Crystal; Symmetry; Theory; Remark; Result
ScIr3; Pm-3m; ML-DFT (r2SCAN); -; phonon-limited resistivity at 300 K 22 μΩ cm
hexagonal WN(10-12)/trigonal Te(10-10) interface; -; ML-r2SCAN+rVV10 with HSE06 band edges; this method failed a lab check; electron barrier 0.3 eV